These calculated values have been blurred a little, so none is exact

monoclinic HfO2, Sn on Hf's site next to interstitial O by approximate HSE06 (remark: the host may rearrange around Sn_Hf–O_i(-4)) → thermodynamic charge transition level (-2/-4) from the valence band 4.6 eV